# Predictions of a model fitted to DFT for materials that may not exist

Crystal	Space group	System	Method	Remark	Result
Ag₂GePuBr₈	P-1, triclinic	-	ML-r2SCAN+rVV10	-	effective hole mass 1.79 mₑ
Y₃DyO₆	R-3, rhombohedral	Dy(Y), growth conditions giving the lowest defect formation energy	ML-r2SCAN with HSE06 band edges	further charges may be stable	formation energy for EF in the middle of the band gap 0.05 eV
Ca₈Si₅Sb	P4/m, tetragonal	-	ML-r²SCAN	-	formation energy -0.67 eV per atom
ScGaO₃	P4₂/mnm, tetragonal	(101) slab, from the bulk band edges	ML-HSE	-	VBM depth below vacuum 7.40 eV
Zn2Ta2O7	P-1	(100) surface, from the bulk band edges	ML-HSE	-	VBM depth below vacuum 7.93 eV
Au(001) on MoO3(100) (molybdite structure)	-	-	ML-r2SCAN+rVV10	this method failed a lab check	interfacial cleavage energy 0.51 J/m^2
MnPd5As	P4/mmm	(001) surface	ML-r²SCAN	-	surface formation energy 1.32 J/m^2
Ba₂Sc₈Ga₈CoRu₂	C2/m, monoclinic	-	ML-r²SCAN	-	formation energy -0.56 eV per atom
Y₃Cu₃Sb₄	I-43d, cubic	Li(Cu)	ML-HSE	further charges may be stable	trap level Et − Ev (+1/0) 0.10 eV
Be2GeSiN4	Pc	-	ML-r2SCAN, averaged at 300 K, over all directions	-	average hole effective mass 1.33 mₑ
V₉SiGe₂	Pmmm, orthorhombic	-	ML-r²SCAN	-	formation energy -0.40 eV per atom
amorphous Ga0.9Be0.1O1.45 on monolayer MoS2	-	-	ML-r2SCAN with hybrid band edges	a learned potential made the glass; this method failed a lab check	barrier height for electrons going from MoS₂ to Ga₀.₉Be₀.₁O₁.₄₅ 0.38 eV
MgBeTe₂	P-4m2, tetragonal	(112) slab	an ML model of the study of adsorption in HSE06+D4 (starting from r2SCAN's structures)	-	O* adsorption energy ΔE_ads (hybrid DFT, HSE06+D4) 0.45 eV
CsBaAsS₄	P2₁/m, monoclinic	-	ML-r2SCAN+rVV10	-	formation energy -1.27 eV per atom
SnAsS2Cl	P21212	-	ML-r2SCAN+rVV10	-	bulk modulus B0 18.1 GPa
a-Sr₀.₆₃Zr₀.₃₇O₁.₀₇N₀.₂	-	-	ML-r2SCAN with HSE06's shift	a learned potential made the glass; this method failed a lab check	predicted optical band gap (Tauc) 3.59 eV